A fitted model's guesses for materials that may not exist (not calculations):

ML-r2SCAN run on monoclinic In3ZrRu4 (P21) finished: single-crystal elastic constant C33 = 273 GPa
ML-r2SCAN+rVV10 run on LiI (P63mc) finished: single-crystal elastic constant C33 = 28 GPa
ML-r2SCAN+rVV10 run on C10H18ZnO9 (C2/c) finished: single-crystal elastic constant C33 = 34 GPa
ML-r2SCAN run on rhombohedral Sc4RhRu2Ag (R-3m) finished: single-crystal elastic constant C33 = 206 GPa
ML-r2SCAN run on orthorhombic Ba2Sr6Mg (Immm) finished: single-crystal elastic constant C33 = 21 GPa
ML-r2SCAN run on monoclinic Cd2OSe (Cm) finished: single-crystal elastic constant C33 = 87 GPa
ML-r2SCAN run on triclinic CuPb(SeO4)2 (P-1) finished: single-crystal elastic constant C33 = 83 GPa
ML-r2SCAN+rVV10 run on triclinic C7H20ClO2AsSi2 (P-1) finished: single-crystal elastic constant C33 = 14 GPa
ML-r2SCAN run on trigonal ZrRe4Mo7 (P-3m1) finished: single-crystal elastic constant C33 = 444 GPa
ML-r2SCAN run on orthorhombic Mg6NiPd5 (Cmmm) finished: single-crystal elastic constant C33 = 120 GPa
ML-r2SCAN run on NaCuLa2O4 (P-6m2) finished: single-crystal elastic constant C33 = 145 GPa
ML-r2SCAN run on TaTi2WN6 (I4/mmm) finished: single-crystal elastic constant C33 = 487 GPa
ML-r2SCAN run on orthorhombic KBaNbMoO6 (Fddd) finished: single-crystal elastic constant C33 = 352 GPa
ML-r2SCAN+rVV10 run on trigonal La2WTe6O18 (P3c1) finished: single-crystal elastic constant C33 = 78 GPa
ML-r2SCAN run on monoclinic Ba2CaSi3 (Cm) finished: single-crystal elastic constant C33 = 67 GPa
ML-r2SCAN run on SrCu2P4 (I4/mmm) finished: single-crystal elastic constant C33 = 149 GPa
ML-r2SCAN+rVV10 run on MnZrS3 (P21/m) finished: single-crystal elastic constant C33 = 123 GPa
ML-r2SCAN run on tetragonal BaIrPtGe2 (P4/nmm) finished: single-crystal elastic constant C33 = 149 GPa
ML-r2SCAN+rVV10 run on monoclinic Ca6AgTe5 (C2/m) finished: single-crystal elastic constant C33 = 65 GPa
ML-r2SCAN run on Ca2Ga6V (P-3m1) finished: single-crystal elastic constant C33 = 123 GPa
ML-r2SCAN run on tetragonal YRu2B2 (I4/mmm) finished: single-crystal elastic constant C33 = 178 GPa
ML-r2SCAN+rVV10 and r2SCAN run on triclinic Sr2AlGa2AgS8 (P-1) finished: single-crystal elastic constant C33 = 72 GPa
ML-r2SCAN+rVV10 run on tetragonal K3Rb2Hg5P5 (P4/mmm) finished: single-crystal elastic constant C33 = 38 GPa
ML-r2SCAN run on orthorhombic Al15Ge2Pd3Pt20 (Immm) finished: single-crystal elastic constant C33 = 270 GPa
ML-r2SCAN run on rhombohedral La4V3GaIr2Pt5 (R3) finished: single-crystal elastic constant C33 = 180 GPa
ML-r2SCAN run on ScAl3InAu5 (Pm) finished: single-crystal elastic constant C33 = 155 GPa
ML-r2SCAN run on hexagonal Ca2PdGa3 (P63/mmc) finished: single-crystal elastic constant C33 = 146 GPa
ML-r2SCAN run on CrY5N6 (C2/m) finished: single-crystal elastic constant C33 = 347 GPa
ML-r2SCAN run on orthorhombic YNiPb (Pnma) finished: single-crystal elastic constant C33 = 132 GPa
ML-r2SCAN run on monoclinic Ra2Ir3Ru7O25 (Cm) finished: single-crystal elastic constant C33 = 226 GPa
ML-r2SCAN run on hexagonal Ti4GeC2As (P-6m2) finished: single-crystal elastic constant C33 = 320 GPa
ML-r2SCAN run on triclinic K2Ba3Si3O10 (P-1) finished: single-crystal elastic constant C33 = 110 GPa